Crystal & Space group & Functional & Result \\
\hline
Sr$_{8}$TiNb$_{7}$Ir$_{7}$Rh & C2/m, no. 12 & ML-DFT-r2SCAN & transverse wave speed c$_{T}$ 1.9 km/s \\
YFeCo4P6O24 & P-4m2 & ML-DFT-r2SCAN & largest effective transverse piezoelectric coefficient of a clamped film 0.34 C/m² \\
cadmium palladium oxide (CdPdO$_{3}$) & P2$_{1}$/c, no. 14 & ML-DFT-r2SCAN & Young's modulus 153 GPa \\
BaSrHfMnPN$_{2}$H & P4/nmm, no. 129 & ML-DFT-r2SCAN & saturation magnetisation μ_0M_s 0.00 T \\
Rb$_{2}$CePa$_{2}$Nb$_{5}$Te$_{8}$S$_{6}$ & P$\bar{4}$2m, no. 111 & ML-r2SCAN+rVV10 & saturation magnetisation μ_0M_s 0.02 T \\
Ca$_{6}$Mn$_{6}$Te$_{5}$Se$_{3}$O$_{12}$ & Pnma, no. 62 & ML-r2SCAN shifted to the HSE06 gap & coefficient of direct absorption for 589 nm light 4 per μm \\
magnesium nickel bismuth oxide (MgNiBi$_{4}$O$_{8}$) & R3m, no. 160 & ML-DFT-r2SCAN & atomisation energy per atom 4.1 eV/atom \\
intermetallic Fe$_{6}$Ga$_{5}$Rh & Cmmm, no. 65 & ML-DFT-r2SCAN & logarithmic derivative of the magnetic moment with respect to volume 0.8 \\